Machine-learning estimates, not calculations

Compound; Functional; Remark; Work of separation [J/m^2]
film of NaCl-type PaAs(100) on cubic ScPt3(111); ML-predicted r²SCAN+rVV10; -; 3.2
film of orthorhombic YGe3(010) on rhombohedral SrCN2(01-12); ML-predicted r²SCAN+rVV10; this method failed a lab check: work of separation; 1.2